A fitted model's guesses for known or invented materials.

[ML-r²SCAN+rVV10] NiAl(110) on BaO-ended BaTiO3(001) (cubic perovskite structure) (remark: this method failed a lab check): work of interfacial separation per unit area = 0.82 J/m2
[ML-r²SCAN+rVV10] Cr(110)/MoB(112) (α-MoB structure) stack (remark: this method failed a lab check): work of interfacial separation per unit area = 4.48 J/m2
[ML-r²SCAN+rVV10] Au(111) on GaN(10−10) (wurtzite structure) (remark: this method failed a lab check): work of interfacial separation per unit area = 1.57 J/m2
[ML-r²SCAN+rVV10] Cr(110) on LaB6(111) (calcium hexaboride structure) (remark: this method failed a lab check): work of interfacial separation per unit area = 2.96 J/m2
[ML-r²SCAN+rVV10] Sb(0001)/SrF2(110) (fluorite structure) stack (remark: this method failed a lab check): work of interfacial separation per unit area = 0.23 J/m2
[ML-r²SCAN+rVV10] Ni(001)/PbWO4(101) (scheelite structure) stack (remark: this method failed a lab check): work of interfacial separation per unit area = 0.99 J/m2
[ML-r²SCAN+rVV10] Rh(001) on ZrN(001) (rock salt structure) (remark: this method failed a lab check): work of interfacial separation per unit area = 4.03 J/m2
[ML-r²SCAN+rVV10] Mo(110)/WO3(−101) (monoclinic tungsten trioxide structure) stack (remark: this method failed a lab check): work of interfacial separation per unit area = 1.69 J/m2
[ML-r²SCAN+rVV10] Fe(110)/Sr-terminated SrHfO3(010) (orthorhombic perovskite structure) stack (remark: this method failed a lab check): work of interfacial separation per unit area = 1.24 J/m2
[ML-r²SCAN+rVV10] Ir(111) on MoN(10−11) (δ-MoN structure) (remark: this method failed a lab check): work of interfacial separation per unit area = 4.08 J/m2
[ML-r²SCAN+rVV10] Au(111) on Nb-ended Nb2AlC(0001) (211 MAX structure) (remark: this method failed a lab check): work of interfacial separation per unit area = 4.22 J/m2
[ML-r²SCAN+rVV10] Li(110)/Pd2Si(11−21) (Fe2P structure) stack (remark: this method failed a lab check): work of interfacial separation per unit area = 2.33 J/m2
[ML-r²SCAN+rVV10] Ta(110)/Ga2O3(11−20) (corundum structure) stack (remark: this method failed a lab check): work of interfacial separation per unit area = 3.37 J/m2
[ML-r²SCAN+rVV10] Hf(0001) on RuO2(110) (rutile structure) (remark: this method failed a lab check): work of interfacial separation per unit area = 5.80 J/m2
[ML-r²SCAN+rVV10] Ce(001)/TiSi-terminated Ti5Si3(0001) (Mn5Si3 structure) stack (remark: this method failed a lab check): work of interfacial separation per unit area = 2.93 J/m2
[ML-r²SCAN+rVV10] Pd(111)/Li-terminated LiAlO2(101) (γ-LiAlO2 structure) stack (remark: this method failed a lab check): work of interfacial separation per unit area = 0.80 J/m2
[ML-r²SCAN+rVV10] Ca(111) on IrSi(011) (MnP structure) (remark: this method failed a lab check): work of interfacial separation per unit area = 2.79 J/m2
[ML-r²SCAN+rVV10] Au(001)/TaC(001) (rock salt structure) stack (remark: this method failed a lab check): work of interfacial separation per unit area = 2.04 J/m2
[ML-r²SCAN+rVV10] CoAl(110)/Sn-terminated Ti2SnC(0001) (211 MAX structure) stack (remark: this method failed a lab check): work of interfacial separation per unit area = 2.68 J/m2
[ML-r²SCAN+rVV10] Zn(0001)/MgCO3(10−14) (calcite structure) stack (remark: this method failed a lab check): work of interfacial separation per unit area = 0.36 J/m2
[ML-r²SCAN+rVV10] Sc(0001)/ZrN(001) (rock salt structure) stack (remark: this method failed a lab check): work of interfacial separation per unit area = 2.73 J/m2
[ML-r²SCAN+rVV10] Na(110) on In2O3(110) (bixbyite structure) (remark: this method failed a lab check): work of interfacial separation per unit area = 1.56 J/m2
[ML-r²SCAN+rVV10] Pd(001)/ScB2(10−11) (aluminium diboride structure) stack (remark: this method failed a lab check): work of interfacial separation per unit area = 4.30 J/m2
[ML-r²SCAN+rVV10] Ce(001)/Si-terminated La2SiO5(010) (X1 oxyorthosilicate structure) stack (remark: this method failed a lab check): work of interfacial separation per unit area = 1.28 J/m2